# Approximate values from a learned model for possibly hypothetical materials (not first-principles results)

We ran ML-HSE06 on N on S's site in NbS3 (space group P-1) (remark: further charges may be stable) and found that its transition level ε(0/-1) measured down from the CBM is 0.15 eV.
We ran ML-r²SCAN with HSE06 band edges on indium at the silicon position (InSi) in Pr₅Si₂O₈(SeO₃)₃F (space group P-1) (remark: further charges may be stable; 4f levels left out) and found that its transition level ε(0/-1) measured down from the CBM is 4.37 eV.
We ran ML-r²SCAN+rVV10 with HSE06 band edges on lithium at the zinc position (LiZn) in AgCuZnSnTe₄ (space group I-4) (remark: further charges may be stable) and found that its transition level ε(0/-1) measured down from the CBM is 0.38 eV.
We ran ML-HSE06 on Zn on Bi's site in Sm3Au3Bi4 (space group I-43d) (remark: further charges may be stable; 4f levels left out) and found that its transition level ε(0/-1) measured down from the CBM is 0.65 eV.
When carbon at the nitrogen position (CN) in Ga₂₇As₂₆N (space group P1) is calculated with ML-DD-RSH-CAM (remark: further charges may be stable), the transition level ε(0/-1) measured down from the CBM is 1.07 eV.
We ran ML-r²SCAN with HSE06 band edges on nitrogen at the oxygen position (NO) in BaNiO₂ (space group Cmcm) (remark: further charges may be stable) and found that its transition level ε(0/-1) measured down from the CBM is 1.21 eV.
When oxygen at the nitrogen position (ON) in sodalite-type Mg₄P₆N₁₂S is calculated with ML-HSE06 (remark: further charges may be stable), the transition level ε(0/-1) measured down from the CBM is 2.44 eV.
We ran ML-r²SCAN+rVV10 with HSE06 band edges on N on Se's site in ScInSe2 (space group R3m) (remark: further charges may be stable) and found that its transition level ε(0/-1) measured down from the CBM is 0.38 eV.
When titanium at the tantalum position (TiTa) in LuTaO₄ (space group C2/c) is calculated with ML-HSE06 (remark: further charges may be stable), the transition level ε(0/-1) measured down from the CBM is 4.67 eV.
We ran ML-DD-RSH-CAM on interstitial hydrogen (Hᵢ) in MgMoO₄ (space group C2/m) (remark: further charges may be stable) and found that its transition level ε(0/-1) measured down from the CBM is 0.85 eV.
When H vacancy in KHLaO2 (space group Pnna) is calculated with ML-HSE06 (remark: further charges may be stable), the transition level ε(0/-1) measured down from the CBM is 2.59 eV.
We ran ML-DD-RSH-CAM on Al on Si's site in Sr4Si2O7F2 (space group P21/c) (remark: further charges may be stable) and found that its transition level ε(0/-1) measured down from the CBM is 5.52 eV.
We ran ML-r²SCAN+rVV10 with HSE06 band edges on a silver vacancy (VAg) in Ag₂CdSnS₄ (space group I-42m) (remark: further charges may be stable) and found that its transition level ε(0/-1) measured down from the CBM is 1.24 eV.
We ran ML-r²SCAN with HSE06 band edges on magnesium at the gallium position (MgGa) in AgCd₂GaS₄ (space group Pmn2₁) (remark: further charges may be stable) and found that its transition level ε(0/-1) measured down from the CBM is 1.97 eV.
When aluminum at the scandium position (Al_Sc) in ScVO₄ (space group Cmcm) is calculated with ML-HSE06 (remark: further charges may be stable), the transition level ε(0/-1) measured down from the CBM is 0.25 eV.
When In vacancy in MgSrAsIn (space group F-43m) is calculated with ML-DD-RSH-CAM (remark: further charges may be stable), the transition level ε(0/-1) measured down from the CBM is 0.55 eV.
We ran ML-r²SCAN+rVV10 with HSE06 band edges on a tellurium-on-carbon antisite defect (TeC) in TeC₂S₃ (space group I4₁/a) (remark: further charges may be stable) and found that its transition level ε(0/-1) measured down from the CBM is 0.61 eV.
When Ce on Hf's site in HfS2 (space group P63/mmc) is calculated with ML-HSE06 (remark: further charges may be stable), the transition level ε(0/-1) measured down from the CBM is 0.30 eV.
We ran ML-DD-RSH-CAM on carbon at the oxygen position (CO) in 1:2 ordered perovskite Ba₃MgNb₂O₉ (remark: further charges may be stable) and found that its transition level ε(0/-1) measured down from the CBM is 1.91 eV.
We ran ML-r²SCAN with HSE06 band edges on interstitial C in CaB12C2 (space group Imma) (remark: further charges may be stable) and found that its transition level ε(0/-1) measured down from the CBM is 0.83 eV.
When aluminum at the tin position (AlSn) in AgGeSnP₃ (space group Cm) is calculated with ML-HSE06 (remark: further charges may be stable), the transition level ε(0/-1) measured down from the CBM is 0.18 eV.
When potassium at the barium position (KBa) in Ba₂Sn (space group Pnma) is calculated with ML-r²SCAN with HSE06 band edges (remark: further charges may be stable), the transition level ε(0/-1) measured down from the CBM is 0.32 eV.
When interstitial H in Lu2Pd2O5 (space group P42/m) is calculated with ML-DD-RSH-CAM (remark: further charges may be stable), the transition level ε(0/-1) measured down from the CBM is 0.65 eV.
We ran ML-HSE06 on vanadium at the hafnium position in Mg₂HfO₄ (space group C2/m) (remark: further charges may be stable) and found that its transition level ε(0/-1) measured down from the CBM is 2.22 eV.